Properties predicted by machine learning for real and hypothetical materials (not calculations)

- Sc5Rh4Ir (P4/mmm): ML-r2SCAN stiffness matrix element C12 110 GPa
- CaCo2V2O8 (I41/acd): ML-r²SCAN+U stiffness matrix element C12 80 GPa
- Pu3La (Pm-3m): ML-r2SCAN stiffness matrix element C12 21 GPa
- Y5CoPt4 (P4/mmm): ML-r2SCAN stiffness matrix element C12 81 GPa
- Ba3Sr4Mg (P4/mmm): ML-r2SCAN stiffness matrix element C12 5 GPa
- GaSn4B8 (R-3m): ML-r2SCAN stiffness matrix element C12 51 GPa
- TeS2 (P2_1): ML-r²SCAN+rVV10 stiffness matrix element C12 5 GPa
- CaNi4Pd12Pt6Au (Pnma): ML-r2SCAN stiffness matrix element C12 148 GPa
- TaSi4Ru2Pt2 (Pmc2_1): ML-r2SCAN stiffness matrix element C12 165 GPa
- Ba2RhAgP2 (P-6m2): ML-r2SCAN stiffness matrix element C12 61 GPa
- BaAuAl2 (Cmcm): ML-r2SCAN stiffness matrix element C12 27 GPa
- LaHf5As2 (Immm): ML-r2SCAN stiffness matrix element C12 76 GPa